ML-r²SCAN+U predicts that TlLuCoO₃ (#63) has a hole density-of-states effective mass of 3.8 m0.